ML-r2SCAN+rVV10 with HSE06 band edges gives SiC (11−20) (4H type) covered by Cr (110) a φBn of 1.35 eV.
ML-r2SCAN+rVV10 predicts that GeLi2PbS4 (110) (I-42m) has an E_vac − E_VBM of 5.78 eV.
ML-r2SCAN+rVV10 gives SiC (110) (F-43m) covered by TiO2 (100) (P4_2/mnm) (remark: this method failed a lab check) a work of separation per unit area of 2.24 J/m^2.
ML-r2SCAN+rVV10 predicts that Cu2FeHf8Mo4N9 (R-3m) has an estimated electronic band gap of 0.00 eV.
ML-r2SCAN with HSE06 band edges gives an Ag vacancy defect in Ag3KS2 (C2/m) (remark: further charges may be stable) an ε(-/0) − Ev of 0.04 eV.
ML-r²SCAN predicts that Na solute in Ti at 850 K has a grain boundary segregation free energy of -0.25 eV.
ML-r²SCAN gives AlIn3 (10-13) (P6_3/mmc) a surface energy per unit area of 0.41 J/m^2.
ML-r²SCAN gives CuIr6Ti5 (100) (Immm) a workfunction of 4.56 eV.
ML-r²SCAN gives BaLaNaO3 (Imm2) a static dielectric constant κ of 21.8.
ML-HSE06 gives Ge on Sb's site in Bi2CuSbO6 (P21/c) (remark: further charges may be stable) an ε(-/0) − Ev of 0.35 eV.
ML-r2SCAN+rVV10 with HSE06 band edges gives the cubic TmAu (110)/wurtzite-stannite Cu2CdSiS4 (010) interface (remark: this method failed a lab check; 4f levels left out) a φBn of 0.76 eV.
ML-r²SCAN gives B2Er2Na2O10Se (P2_1/c) a CBM effective mass of 0.86 m_0.
ML-PBEsol predicts that Cu3Zr (021) (Pmmn) has a workfunction of 4.21 eV.
ML-HSE06 + spin-orbit coupling gives the GaP/Al0.875Ga0.125As0.8125P0.1875 heterojunction, strained to GaAs (001) (remark: this method failed a lab check) a conduction-band offset (Al0.875Ga0.125As0.8125P0.1875 minus GaP) of 0.05 eV.
ML-r²SCAN gives Au2BaSn (P6_3/mmc) an E_form of -0.63 eV atom⁻¹.
ML-r2SCAN+rVV10 with HSE06 band edges predicts that monolayer MoSi2N4 on TiSe2 (remark: this method failed a lab check) has a φBn of 1.79 eV.
ML-r2SCAN+rVV10 gives a-TiO2–Al2O3–HfO2 (48.8 mol% TiO2, 19 mol% Al2O3, 32.1 mol% HfO2) (remark: a learned potential made the glass) a modulus of elasticity of 142 GPa.
ML-r²SCAN gives a film of Ta3Hf on amorphous Al2O3, interfacial oxygen 4.5 nm⁻² (remark: a learned potential made the glass) a work of adhesion Wad for rigid separation of 2.63 J/m^2.
ML-r2SCAN+U predicts that F12Fe2HfZr (Pc) (at 300 K) has a lattice thermal conductivity without isotope scattering of 1.23 W/(m·K).
ML-r²SCAN predicts that Sn4TcTi (I4/mcm) has an estimated electronic band gap of 0.00 eV.
ML-r²SCAN predicts that Ga2O5Ta (P1) has a hole effective mass of 2.74 m_0.
ML-r²SCAN gives the (111) surface of TlTa3O3 (Pm-3m) a surface energy per unit area of 1.01 J/m^2.
ML-r2SCAN+rVV10 predicts that In2TeU (Cmcm) has an E_form of -0.50 eV atom⁻¹.
ML-r2SCAN+rVV10 with HSE06 band edges gives a N dopant on a S site in Ag3NbS2Se2 (Cmm2) (in the growth that favours it most) (remark: further charges may be stable) an E_form (EF at midgap) of 2.88 eV.
ML-r2SCAN with HSE06 band edges predicts that N on O's site in BaZn2Ge2O7 (Cmcm) (in the growth that favours it most) (remark: further charges may be stable) has an E_form (EF at midgap) of 2.72 eV.
ML-HSE06 gives a N dopant on an O site in Mg2O7P2 (C2/m) (remark: further charges may be stable) an ε(-/0) − Ev of 2.23 eV.
ML-r²SCAN predicts that Ba3Ru on amorphous HfO2 (remark: a learned potential made the glass) has a work of adhesion Wad for rigid separation of 2.33 J/m^2.
ML-r2SCAN+rVV10 gives Cd4IPTe2 (Pmn2_1) (temperature: 300) a Tr(κL)/3 of the isotopically pure material at 300 K (BTE, r2SCAN functional) of 0.97 W/(m·K).
ML-r2SCAN+rVV10 predicts that the (120) surface of ZnInGaTe4 (I-4) has a surface energy per unit area of 0.51 J/m^2.
ML-HSE06 on a learned potential's paths gives Sr vacancy diffusion in Ge7O16Sr2 (R-3) (ion charge: 2, path: the easiest) an Em of 1.73 eV.
ML-r²SCAN predicts that In2Cr3O12 (C2/c) (remark: without LO-TO splitting) has an ω_max(Γ) of 1040 cm^-1.
ML-r²SCAN predicts that MgCu2In5 (Immm) has a shear modulus G of 16.5 GPa.